monolayer h-BN on Ga(010) was studied in ML-r²SCAN+rVV10, where its unrelaxed work of separation W<sub>sep</sub> equals 0.2 J/m². Within ML-DFT-r2SCAN, the Mo/CdTe(110) contact is found to have a specific interface energy γ<sub>i</sub> of 1.5 J/m².